Calculated results with some random noise added

{"compound": "HfO2", "space_group": "Pca21", "system": "La on Hf's site next to Zr on Hf's site", "method": "approximate hybrid DFT (HSE06)", "remark": "the host may rearrange around La_Hf–Zr_Hf(+1)", "(+/0) charge transition level below the CBM [eV]": 5.51}
{"compound": "alpha-quartz SiO2", "space_group": "P3221", "system": "C on O's site next to Zr on Si's site", "method": "approximate hybrid DFT (HSE06)", "remark": "C_O–Zr_Si(+4) has rearranged away from the named sites; C_O–Zr_Si(+4) may not be converged; C_O–Zr_Si(+3) has rearranged away from the named sites; C_O–Zr_Si(+3) may not be converged; the host may rearrange around C_O–Zr_Si(+4); a lower state of C_O–Zr_Si(+4) may be missing", "(4+/3+) charge transition level below the CBM [eV]": 7.72}
{"compound": "β-trisilicon tetranitride", "system": "Ti–C defect pair (TiSi–CN)", "method": "approximate hybrid DFT (HSE06)", "(+/0) charge transition level below the CBM [eV]": 4.1}
{"compound": "tetragonal strontium titanium oxide", "system": "Na–Mg defect pair (NaSr–MgTi)", "method": "approximate hybrid DFT (HSE06)", "remark": "sensitive to the host's soft mode; the perfect host can distort, which the reference lacks; the host may rearrange around Mg_Ti–Na_Sr(0); the host may rearrange around Mg_Ti–Na_Sr(-1)", "(0/-) charge transition level below the CBM [eV]": 2.51}